Machine-learning estimates, not calculations

surrogate r2SCAN+rVV10 gives rhombohedral perovskite LaCuO3(11-20) grown on rutile-type IrO2(100) a W_sep of 3.29 J/m2.
surrogate r2SCAN+rVV10 gives monoclinic Bi2In4S9(100) grown on cubic SrTiO3(100) a W_sep of 0.52 J/m2.
surrogate r2SCAN+rVV10 predicts that cubic RuAl(100) grown on cubic Mo3Ge(100) has a W_sep of 5.85 J/m2.
surrogate r2SCAN+rVV10 gives monoclinic Pb2O3(100) grown on cubic Co3O4(110) a W_sep of 1.4 J/m2.
surrogate r2SCAN+rVV10 gives R32 Ni3S2(10-11) on R-3m KLaTe2(11-20) (remark: this method failed a lab check: work of separation) a W_sep of 0.75 J/m2.
surrogate r2SCAN+rVV10 predicts that face-centered cubic Pd(110) grown on cubic TiN(100) has a W_sep of 2.58 J/m2.
surrogate r2SCAN+rVV10 gives F-43m SiC(110) on P42/nmc HfO2(100) a W_sep of 2.22 J/m2.
surrogate r2SCAN+rVV10 gives hexagonal AlN(10-10) grown on rhombohedral MgCN2(01-12) a W_sep of 1.8 J/m2.
surrogate r2SCAN+rVV10 gives CuAu-I-type MnPt(101) grown on palmierite-type Sr3V2O8(0001) (remark: this method failed a lab check: work of separation) a W_sep of 1 J/m2.
surrogate r2SCAN+rVV10 predicts that tetragonal ZrH2(101) grown on orthorhombic ZnCl2(110) (remark: this method failed a lab check: work of separation) has a W_sep of 0.89 J/m2.
surrogate r2SCAN+rVV10 predicts that tetragonal PtS(100) grown on trigonal CaMg2N2(0001) has a W_sep of 2.15 J/m2.
surrogate r2SCAN+rVV10 gives Im-3m W(110) on Fm-3m LaTe(100) a W_sep of 1.95 J/m2.
surrogate r2SCAN+rVV10 predicts that Cmcm Hf3AlN(021) on R-3m MgAl2Se4(0001) (remark: this method failed a lab check: work of separation) has a W_sep of 0.84 J/m2.
surrogate r2SCAN+rVV10 predicts that tetragonal MnAl(001) grown on trigonal La2O2S(01-11) (remark: this method failed a lab check: work of separation) has a W_sep of 1.25 J/m2.
surrogate r2SCAN+rVV10 gives orthorhombic YSi(001) grown on fcc Cu(111) a W_sep of 2.29 J/m2.
surrogate r2SCAN+rVV10 gives tetragonal AlInP2(100) [zincblende (110)] grown on rhombohedral B6P(01-12) a W_sep of 1.8 J/m2.
surrogate r2SCAN+rVV10 predicts that Fm-3m Au(100) on Fm-3m AgBr(111) (remark: this method failed a lab check: work of separation) has a W_sep of 1.09 J/m2.
surrogate r2SCAN+rVV10 predicts that cubic ZrN(100) grown on monoclinic Cu6Sn5(001) has a W_sep of 1.74 J/m2.
surrogate r2SCAN+rVV10 gives C49 HfGe2(010) grown on hexagonal Dy(10-10) a W_sep of 3 J/m2.
surrogate r2SCAN+rVV10 predicts that I4/mcm V5Si3(110) on P6422 TaSi2(10-10) has a W_sep of 4.33 J/m2.
surrogate r2SCAN+rVV10 gives orthorhombic PrScO3(100) grown on orthorhombic CaZrO3(100) a W_sep of 2.96 J/m2.
surrogate r2SCAN+rVV10 gives the Ca(111)/LiTaO3(11−20) (lithium niobate structure) interface (remark: this method failed a lab check: a work of adhesion's change between two substrates) a W_sep of 1.84 J/m2.
surrogate r2SCAN+rVV10 gives marcasite-type NiSb2(010) grown on rhombohedral RbDyO2(10-14) (remark: this method failed a lab check: work of separation) a W_sep of 0.54 J/m2.
surrogate r2SCAN+rVV10 gives orthorhombic Ag2O3(010) grown on monoclinic SrBi2O4(100) a W_sep of 0.97 J/m2.